## hafnium in copper at 700 K
ML-DFT (r2SCAN) results
segregation free energy at grain boundaries (ΔF_seg): -0.84 eV

## tellurium in aluminum at 700 K
ML-DFT (r2SCAN) results
segregation free energy at grain boundaries (ΔF_seg): -1.08 eV

## carbon in nickel at 600 K
ML-DFT (r2SCAN) results
segregation free energy at grain boundaries (ΔF_seg): -0.81 eV

## potassium in nickel at 400 K
ML-DFT (r2SCAN) results
segregation free energy at grain boundaries (ΔF_seg): -2.03 eV

## hafnium in cobalt at 400 K
ML-DFT (r2SCAN) results
segregation free energy at grain boundaries (ΔF_seg): -0.78 eV

## potassium in palladium at 550 K
ML-DFT (r2SCAN) results
segregation free energy at grain boundaries (ΔF_seg): -0.98 eV

## Sb in Mo at 900 K
ML-DFT (r2SCAN) results
segregation free energy at grain boundaries (ΔF_seg): -1.08 eV

## palladium in tungsten at 600 K
ML-DFT (r2SCAN) results
segregation free energy at grain boundaries (ΔF_seg): -1.51 eV

## tellurium in aluminum at 400 K
ML-DFT (r2SCAN) results
segregation free energy at grain boundaries (ΔF_seg): -1.10 eV

## phosphorus in copper at 550 K
ML-DFT (r2SCAN) results
segregation free energy at grain boundaries (ΔF_seg): -0.87 eV

## arsenic in copper at 800 K
ML-DFT (r2SCAN) results
segregation free energy at grain boundaries (ΔF_seg): -0.58 eV

## Cd in Al at 400 K
ML-DFT (r2SCAN) results
segregation free energy at grain boundaries (ΔF_seg): -0.40 eV

## potassium in ruthenium at 600 K
ML-DFT (r2SCAN) results
segregation free energy at grain boundaries (ΔF_seg): -1.73 eV

## bromine in silver at 600 K
ML-DFT (r2SCAN) results
segregation free energy at grain boundaries (ΔF_seg): -0.53 eV

## zirconium in aluminum at 750 K
ML-DFT (r2SCAN) results
segregation free energy at grain boundaries (ΔF_seg): -0.43 eV

## iodine in rhodium at 550 K
ML-DFT (r2SCAN) results
segregation free energy at grain boundaries (ΔF_seg): -1.33 eV

## yttrium in gold at 700 K
ML-DFT (r2SCAN) results
segregation free energy at grain boundaries (ΔF_seg): -0.41 eV

## zirconium in aluminum at 400 K
ML-DFT (r2SCAN) results
segregation free energy at grain boundaries (ΔF_seg): -0.47 eV

## O in Cu at 500 K
ML-DFT (r2SCAN) results
segregation free energy at grain boundaries (ΔF_seg): -0.87 eV

## Zn in Ta at 550 K
ML-DFT (r2SCAN) results
segregation free energy at grain boundaries (ΔF_seg): -0.81 eV

## hafnium in nickel at 700 K
ML-DFT (r2SCAN) results
segregation free energy at grain boundaries (ΔF_seg): -0.89 eV

## phosphorus in molybdenum at 500 K
ML-DFT (r2SCAN) results
segregation free energy at grain boundaries (ΔF_seg): -1.83 eV

## Tl solute in hcp Co at 700 K
ML-DFT (r2SCAN) results
segregation free energy at grain boundaries (ΔF_seg): -0.82 eV

## molybdenum in ruthenium at 650 K
ML-DFT (r2SCAN) results
segregation free energy at grain boundaries (ΔF_seg): -0.15 eV